# Predictions of a model fitted to DFT for known or invented materials (not calculations)

| formula | space group | system | functional | remark | result |
|---|---|---|---|---|---|
| Zr3P | #63 | (001) facet | ML-r²SCAN | - | E_surf 1.9 J/m² |
| C10H10Br4Cl2V2O2U | #2 | - | ML-r2SCAN+rVV10 | - | effective mass (holes) 31 m₀ |
| tin (Sn) | #141 | ruthenium dissolved at low concentration | ML-r²SCAN | - | dissolution energy from the elemental solute 1.0 eV |
| a-Ta-Nb-Ti-O (cation ratio Ta:Nb:Ti = 72:16:12) | - | - | ML-r²SCAN | a learned potential made the glass | total dielectric constant (electronic + ionic) 21 |
| Ga0.4375In0.5625As/Ga0.0625In0.9375As, pseudomorphic on InP(001) | - | - | ML-HSE06+SOC | this method failed a lab check | conduction-band edge of the second layer above that of the first layer -0.1 eV |
| C16H11F3Nb2O3 | #2 | - | ML-r2SCAN+rVV10 | - | conduction-band effective mass 11 m₀ |
| Sc3Al3MoW2O18 | #163 | (10-12) facet, from the bulk band edges | ML-HSE06 | - | ionization potential 8.7 eV |
| Mn3Sn2Si | #191 | (11-21) facet | ML-r²SCAN | - | work function 4.3 eV |
| AgCd2AlTe4 | #121 | substitutional N impurity at the Te site (N_Te) | ML-HSE06 | further charges may be stable | acceptor level (0/-1) above Ev 0.1 eV |
| CNi2Si3 | Pmc21 | (120) surface | ML-r²SCAN | - | work function 4.8 eV |
| Na2PdS8O26 | P-1 | (010) surface, from the bulk band edges | ML-r²SCAN | - | ionization potential 7.9 eV |
| TiRhPdSn | #119 | - | ML-r²SCAN | - | intraband plasma frequency 2.2 eV |
| CoNi2 | #139 | neutral missing Ni atom (V_Ni), in the nickel-rich limit | ML-r²SCAN | - | formation energy E_f 1.7 eV |
| Dy5ZnGeB8MoO24 | C2/c | neutral Dy vacancy, Dy-rich | ML-r²SCAN | - | formation energy E_f 9.5 eV |
| CoCu2In6 | #71 | (100) facet | ML-r²SCAN | - | OOH adsorption energy (r2SCAN) 3.3 eV |
| amorphous Si52Mg48 oxynitride with 12% N | - | - | ML-r²SCAN | a learned potential made the glass | formation energy -2.7 eV/atom |